## Na (110) on top of B-ended NbB2 (0001) (aluminium diboride type)
ML-r²SCAN+rVV10 results
interlayer distance at the interface: 2.08 angstrom

## Pt (001) on top of MoN (10−11) (δ-MoN type)
ML-r²SCAN+rVV10 results
interlayer distance at the interface: 1.88 angstrom

## Bi (0001) on top of TiB (210) (FeB type)
ML-r²SCAN+rVV10 results
interlayer distance at the interface: 2.00 angstrom

## RuAl(110) on TiAl-ended Ti3AlN(001) (antiperovskite structure)
ML-r²SCAN+rVV10 results
interlayer distance at the interface: 2.20 angstrom